Surrogate-model predictions

ML-predicted HSE06 run on bixbyite Y2O3, K-on-Y substitution with a single Y interstitial as its nearest neighbour finished: defect-pair binding energy for K_Y(-2) + Y_i(+3) → K_Y–Y_i(+1) = 2.34 eV